Learned estimates of DFT results

Task: estimate the ML-r2SCAN+U result for trigonal Mn3Zn2SnRuO12 (P-31c).
Answer: widest phonon gap 11 cm-1

Q: What does ML-DFT-r2SCAN give for CaGe$_4$Mo$_2$Pt (P2$_1$/c)?
A: The widest phonon gap is 2 cm-1.

Task: estimate the ML-r2SCAN+U result for MnPtSnO6 (P42nm).
Answer: widest phonon gap 95 cm-1

Q: What does ML-DFT-r2SCAN give for ZnGeO$_2$ (P1)?
A: The widest phonon gap is 38 cm-1.

Q: What does ML-r2SCAN+rVV10 give for NaSbTeSe (R3m)?
A: The widest phonon gap is 4 cm-1.

Q: What does ML-r2SCAN+rVV10 give for RbScAlAgSe2S2 (Cc)?
A: The widest phonon gap is 37 cm-1.

Q: What does ML-r2SCAN+rVV10 give for ZnInAlTe$_4$ (I$\bar{4}$)?
A: The widest phonon gap is 101 cm-1.

Task: estimate the ML-DFT-r2SCAN result for Ag$_3$NpS$_4$ (I$\bar{4}$2m).
Answer: widest phonon gap 61 cm-1

Q: What does ML-DFT-r2SCAN give for RuFe3 (P2/m)?
A: The widest phonon gap is 0 cm-1.

Q: What does ML-DFT-r2SCAN give for ScMn$_6$B$_6$ (P6/mmm)?
A: The widest phonon gap is 68 cm-1.

Q: What does ML-DFT-r2SCAN give for ZrC2 (Fd-3m)?
A: The widest phonon gap is 497 cm-1.

Q: What does ML-r2SCAN+rVV10 give for Cd$_3$InBr$_4$ (Cm)?
A: The widest phonon gap is 13 cm-1.

Q: What does ML-DFT-r2SCAN give for Ca$_3$MgSi$_6$Ge$_2$C$_3$ (Pmc2$_1$)?
A: The widest phonon gap is 165 cm-1.

Task: estimate the ML-DFT-r2SCAN result for LiTa$_3$N$_4$ (P$\bar{3}$m1).
Answer: widest phonon gap 102 cm-1

Q: What does ML-r2SCAN+rVV10 give for Ga7As10 (P3221)?
A: The widest phonon gap is 8 cm-1.

Q: What does ML-DFT-r2SCAN give for LiLaO$_2$ (R$\bar{3}$m)?
A: The widest phonon gap is 13 cm-1.